Estimates, from a fitted model

# ML-estimated band gap [eV]; ML-estimated enthalpy of formation ΔH_f [eV/atom]; ML-estimated bulk modulus [gigapascals]; ML-estimated Hill shear modulus [GPa]
Ag4NiS7Ge2: 1.68 -0.33 56 18.1
K$_{0.6}$Rb$_{1.4}$S: 2.84 -1.28 19 8.2
Ag2Ga2SiSe6: 2.33 -0.56 43 18.9
HoBrO (P4/nmm, no. 129): 5.59 -3.29 47 28.9
GeP$_{2}$ (Pbam, no. 55): 1.53 -0.11 25 20.2
Br$_{2}$O$_{3}$: 3.00 -0.04 17 10.5
MnSO$_{2}$F$_{5}$: 3.14 -2.09 17 8.7
Mg$_{0.4}$Cu$_{0.6}$Rh$_{2}$O$_{4}$ (I4$_{1}$/amd, no. 141): 1.16 -1.14 180 49.6
Y2Te2O7 (Fd-3m): 3.44 -2.49 90 45.6
AlGd$_{4}$SbS$_{9}$: 2.32 -1.81 64 30.1
Cs$_{0.8}$Rb$_{1.2}$Pt$_{3}$Se$_{4}$: 1.61 -0.73 20 8.1
Cs$_{0.4}$Rb$_{0.6}$BiSn$_{2}$Se$_{6}$: 1.27 -0.57 22 12.2
Ca$_{2}$SnO$_{3}$F$_{2}$: 4.73 -3.15 100 46.3
Ag$_{8}$SiSe$_{6}$: 1.09 -0.23 48 12.5
Ti$_{4}$Ba$_{2}$O$_{9}$F$_{2}$: 3.20 -3.47 110 56
Cd$_{0.05}$Zn$_{0.95}$GeSb$_{2}$: 0.53 -0.07 57 27.6